# Approximate values from a learned model for known or invented materials (not first-principles results)

We ran an ML model of the study of adsorption in HSE06+D4 (starting from r²SCAN's structures) on the (111) surface of Mn3Rh (P213) and found that its energy change on chlorine adsorption using the HSE06 hybrid functional with Grimme's D4 dispersion is -2.0 eV. We ran ML-r²SCAN on the (10-10) surface of CdAs (P63/mmc) and found that its meta-GGA (r2SCAN) adsorption energy for *O is 0.9 eV. When the (110) facet of thulium iron garnet (Tm3Fe5O12) is calculated with an ML model of the study of adsorption in HSE06+D4 (starting from r²SCAN's structures), the energy change on fluorine adsorption using the HSE06 hybrid functional with Grimme's D4 dispersion is -1.0 eV. When the (010) Ba3RaSrSn11O16 surface (#11) is calculated with an ML model of the study of adsorption in HSE06+D4 (starting from r²SCAN's structures), the E_ads of OH (HSE06+D4) is 0.5 eV.